Learned estimates of DFT results for real and hypothetical materials

Task: estimate the ML-r2SCAN meta-GGA result for Zr6RuCu5 (Cmmm).
Answer: ω_p 3.24 eV